Ti5GaB2 (titanium gallium boride) (No. 140), (102) facet by ML-r2SCAN meta-GGA => workfunction 3.87 eV
Ca2Ag3Sn2 (R-3m) by ML-r2SCAN meta-GGA => G-modulus 22.8 GPa
BaGe2 (barium germanide) (No. 62), Ta_{Ge}, in the growth that favours it most by ML-r2SCAN with HSE06 band edges (remark: further charges may be stable) => defect formation energy with EF halfway between the VBM and CBM 3.15 eV
YVO4(110) (zircon structure) with a NiAl(110) overlayer by ML-r2SCAN+rVV10 with HSE06 band edges => n-type Schottky barrier height 0.31 eV
H11C12O2 (P-1) by ML-HSE06 with spin-orbit coupling => predicted band-gap energy 3.25 eV
MgCN2 (No. 166), Cu_{Mg} by ML-r2SCAN with HSE06 band edges (remark: further charges may be stable) => acceptor ionization energy (-1/0) 2.37 eV
Fd-3m ZrW2(110) on C2/m As2Te3(001) by ML-r2SCAN+rVV10 with HSE06 band edges (remark: this method failed a lab check) => n-type Schottky barrier height 0.18 eV
Ba2Y2O5 (barium yttrium oxide) (No. 12), Zr_{Y} by ML-r2SCAN with HSE06 band edges (remark: further charges may be stable) => (0/+1) level relative to the valence band maximum 4.29 eV
Pt5ZnIr intermetallic (No. 123) by ML-PBEsol with spin–orbit coupling => bulk resistivity at room temperature 28.2 μΩ cm
V8Mn (I4/mmm), neutral V vacancy, V-rich by ML-r2SCAN meta-GGA => formation energy E_f 2.52 eV
interface of Sr0.5Pb0.5Zr0.75Hf0.25O3 with SrSn0.25Ti0.75O3 (substrate: SrSnO3(001)) by an ML model of a dielectric-dependent hybrid with spin–orbit coupling (remark: this method failed a lab check) => valence band offset (Sr0.5Pb0.5Zr0.75Hf0.25O3 relative to SrSn0.25Ti0.75O3) 0.74 eV
C6H11BrO2 (No. 14) by ML-r2SCAN+rVV10 => K0 11.2 GPa